1. orthorhombic AuSn4 (010) covered by tetragonal Co2B (101): ML-r2SCAN+rVV10 (remark: this method failed a lab check) ideal work of separation (W_sep) 2.43 J m⁻²
2. orthorhombic LaGaO3 (100) covered by orthorhombic PtSi (101): ML-r2SCAN+rVV10 (remark: this method failed a lab check) ideal work of separation (W_sep) 1.47 J m⁻²
3. P63/mmc Ru(0001) on Fm-3m TiN(100): ML-r2SCAN+rVV10 (remark: this method failed a lab check) ideal work of separation (W_sep) 2.78 J m⁻²
4. cubic CsPbF3 (110) covered by hexagonal Pt2Ge (10-11): ML-r2SCAN+rVV10 (remark: this method failed a lab check) ideal work of separation (W_sep) 0.61 J m⁻²
5. Fm-3m CoSi2(110) on P63/mmc Ru(0001), fit 2: ML-r2SCAN+rVV10 (remark: this method failed a lab check) ideal work of separation (W_sep) 4.67 J m⁻²
6. Fm-3m SrS(100) on I-42d CuPN2(101): ML-r2SCAN+rVV10 (remark: this method failed a lab check) ideal work of separation (W_sep) 1.20 J m⁻²
7. BiAsO4 (11-1) [C2/c] covered by pyrite-type PdAs2 (111), lattice match 2: ML-r2SCAN+rVV10 (remark: this method failed a lab check) ideal work of separation (W_sep) 0.97 J m⁻²
8. face-centered cubic Au (110) covered by B1 ErAs (100): ML-r2SCAN+rVV10 (remark: this method failed a lab check) ideal work of separation (W_sep) 1.76 J m⁻²
9. trigonal PtS2 (0001) covered by apatite Ca5P3O12F (0001): ML-r2SCAN+rVV10 (remark: this method failed a lab check) ideal work of separation (W_sep) 0.31 J m⁻²
10. monoclinic BiVO4 (110) covered by face-centered cubic Rh (111), lattice match 3: ML-r2SCAN+rVV10 (remark: this method failed a lab check) ideal work of separation (W_sep) 1.10 J m⁻²
11. trigonal CaMg2Sb2 (10-11) covered by tetragonal MoO2 (001): ML-r2SCAN+rVV10 (remark: this method failed a lab check) ideal work of separation (W_sep) 1.30 J m⁻²
12. face-centered cubic Al (111) covered by monoclinic Ta6S (100): ML-r2SCAN+rVV10 (remark: this method failed a lab check) ideal work of separation (W_sep) 3.33 J m⁻²
13. orthorhombic PdS2 (001) covered by orthorhombic YGe3 (010): ML-r2SCAN+rVV10 (remark: this method failed a lab check) ideal work of separation (W_sep) 1.89 J m⁻²
14. L12 VRh3 (110) covered by orthorhombic AlInN2 (010) [wurtzite (10-10)]: ML-r2SCAN+rVV10 (remark: this method failed a lab check) ideal work of separation (W_sep) 3.30 J m⁻²
15. monoclinic Ba2ZnO3 (010) covered by tetragonal AgAlSe2 (101), lattice match 2: ML-r2SCAN+rVV10 (remark: this method failed a lab check) ideal work of separation (W_sep) 0.65 J m⁻²
16. Fm-3m Ag(111) on I4/mmm Ba4Sb2O(101): ML-r2SCAN+rVV10 (remark: this method failed a lab check) ideal work of separation (W_sep) 0.92 J m⁻²